Q: What does ML-r2SCAN+rVV10 give for monolayer WSi₂N₄ on a Pt (100) electrode?
A: The ideal work of separation (unrelaxed) is 0.59 J m⁻².

Task: estimate the ML-r2SCAN+rVV10 result for monolayer MoSi₂N₄ on an Os (101̄0) electrode.
Answer: ideal work of separation (unrelaxed) 0.54 J m⁻²

Q: What does ML-r2SCAN+rVV10 give for monolayer BiOCl on a Pb (100) electrode?
A: The ideal work of separation (unrelaxed) is 0.25 J m⁻².

Q: What does ML-r2SCAN+rVV10 give for monolayer InSe on a Td-MoTe₂ electrode?
A: The ideal work of separation (unrelaxed) is 0.23 J m⁻².

Q: What does ML-r2SCAN+rVV10 give for monolayer PtSe2 on Sb(0001)?
A: The ideal work of separation (unrelaxed) is 0.27 J m⁻².

Q: What does ML-r2SCAN+rVV10 give for monolayer HfS2 on Sb(01-12)?
A: The ideal work of separation (unrelaxed) is 0.34 J m⁻².

Q: What does ML-r2SCAN+rVV10 give for monolayer WSSe (Se side down) on a RuAl (110) electrode?
A: The ideal work of separation (unrelaxed) is 1.12 J m⁻².

Q: What does ML-r2SCAN+rVV10 give for monolayer WSSe (S side down) on Cu(110)?
A: The ideal work of separation (unrelaxed) is 1.00 J m⁻².

Q: What does ML-r2SCAN+rVV10 give for monolayer phosphorene on AuAl2(111)?
A: The ideal work of separation (unrelaxed) is 1.03 J m⁻².

Task: estimate the ML-r2SCAN+rVV10 result for monolayer WSi2N4 on RuO2(110).
Answer: ideal work of separation (unrelaxed) 0.41 J m⁻²

Q: What does ML-r2SCAN+rVV10 give for monolayer h-BN on HfSiS?
A: The ideal work of separation (unrelaxed) is 0.28 J m⁻².

Q: What does ML-r2SCAN+rVV10 give for monolayer MoSSe (S side down) on a Pb (100) electrode?
A: The ideal work of separation (unrelaxed) is 0.42 J m⁻².

Q: What does ML-r2SCAN+rVV10 give for monolayer HfS₂ on a Ti (112̄0) electrode?
A: The ideal work of separation (unrelaxed) is 3.75 J m⁻².

Q: What does ML-r2SCAN+rVV10 give for monolayer PbI₂ on a NiTe₂ electrode?
A: The ideal work of separation (unrelaxed) is 0.20 J m⁻².

Task: estimate the ML-r2SCAN+rVV10 result for monolayer SnS on Ru(11-20).
Answer: ideal work of separation (unrelaxed) 4.32 J m⁻²

Task: estimate the ML-r2SCAN+rVV10 result for monolayer WSi₂N₄ on a Sn (101) electrode.
Answer: ideal work of separation (unrelaxed) 0.29 J m⁻²

Q: What does ML-r2SCAN+rVV10 give for monolayer SnS₂ on a Ti₂CCl₂ electrode?
A: The ideal work of separation (unrelaxed) is 0.23 J m⁻².

Q: What does ML-r2SCAN+rVV10 give for monolayer SnSe₂ on a VS₂ electrode?
A: The ideal work of separation (unrelaxed) is 0.26 J m⁻².

Task: estimate the ML-r2SCAN+rVV10 result for monolayer ZrS₃ on a Cu (100) electrode.
Answer: ideal work of separation (unrelaxed) 2.07 J m⁻²

Q: What does ML-r2SCAN+rVV10 give for monolayer BiOI on a W (100) electrode?
A: The ideal work of separation (unrelaxed) is 1.19 J m⁻².

Task: estimate the ML-r2SCAN+rVV10 result for monolayer GaTe on a TaSe₂ electrode.
Answer: ideal work of separation (unrelaxed) 0.26 J m⁻²

Task: estimate the ML-r2SCAN+rVV10 result for monolayer α-In₂Se₃ (tetrahedral In down) on an Y (101̄0) electrode.
Answer: ideal work of separation (unrelaxed) 6.19 J m⁻²

Task: estimate the ML-r2SCAN+rVV10 result for monolayer PtSe₂ on a Cr (110) electrode.
Answer: ideal work of separation (unrelaxed) 2.25 J m⁻²

Task: estimate the ML-r2SCAN+rVV10 result for monolayer GaSe on an Ir (111) electrode.
Answer: ideal work of separation (unrelaxed) 0.88 J m⁻²

Q: What does ML-r2SCAN+rVV10 give for monolayer ZrS₃ on an IrO₂ (110) electrode?
A: The ideal work of separation (unrelaxed) is 0.80 J m⁻².

Task: estimate the ML-r2SCAN+rVV10 result for monolayer Sb₂Te₃ on a 1T-TaSe₂ electrode.
Answer: ideal work of separation (unrelaxed) 0.29 J m⁻²

Q: What does ML-r2SCAN+rVV10 give for monolayer arsenene on Zn(10-10)?
A: The ideal work of separation (unrelaxed) is 0.41 J m⁻².

Task: estimate the ML-r2SCAN+rVV10 result for monolayer ZrSe2 on Zr(0001).
Answer: ideal work of separation (unrelaxed) 2.46 J m⁻²

Task: estimate the ML-r2SCAN+rVV10 result for monolayer MoSSe (Se side down) on a RhTe₂ electrode.
Answer: ideal work of separation (unrelaxed) 0.32 J m⁻²

Q: What does ML-r2SCAN+rVV10 give for monolayer PdS₂ on a Nb₂CS₂ electrode?
A: The ideal work of separation (unrelaxed) is 0.30 J m⁻².

Task: estimate the ML-r2SCAN+rVV10 result for monolayer HfSe₂ on a ZrSiSe electrode.
Answer: ideal work of separation (unrelaxed) 0.26 J m⁻²

Q: What does ML-r2SCAN+rVV10 give for monolayer antimonene on a Bi (011̄2) electrode?
A: The ideal work of separation (unrelaxed) is 0.34 J m⁻².